Throughout this document, values are a machine-learned model's estimates of what the named functional would produce, not calculations or measurements. Some random noise has been added.

The capture energy (drop in energy on adding one neutral interstitial to the neutral cluster) that estimated HSE06 assigns to the Au interstitial bound to a single Si2V defect in α-Ge is 4.99 eV.
This section concerns the N-Zr pair (Nᵢ–Zr_Si) in Si, whose binding energy (positive if they attract) (between neutral defects) in estimated HSE06 is 2.2 eV.
For the incremental binding energy (separate cluster and interstitial minus the combined complex, all neutral) for one Ru atom in an interstitial position bound to the vacancy-centred Bi4V cluster in Ge, the estimated HSE06 value is about 0.8 eV.
Result for a single Al3SeV defect in diamond cubic Si (remark: all defects neutral), estimated HSE06 level, total cluster binding energy: about 5.62 eV.
With exchange and correlation described by estimated HSE06, the association energy for neutral defects (positive means attraction) for Mg on Ge's site next to S on Si's site in zinc-blende SiGe (F-43m, an ordered alloy) is 2.9 eV.
The table lists the estimated HSE06 binding energy (positive if they attract) (between neutral defects) for a defect pair of tungsten at the germanium position and nitrogen at the germanium position in zinc-blende Si0.5Ge0.5 (ordered alloy) as 1.4 eV.
Within estimated HSE06, the pairing energy (positive = bound) for neutral pair from neutral constituents for N in an interstitial position paired with N in an interstitial position (Nᵢ–Nᵢ) in Si comes to about 1.01 eV.
Note that the estimated HSE06 binding energy (positive if they attract) (between neutral defects) for the complex formed by interstitial nitrogen and arsenic incorporated on the germanium sublattice in zinc-blende Si₀.₅Ge₀.₅ (No. 216, long-range-ordered alloy) is 0.89 eV.
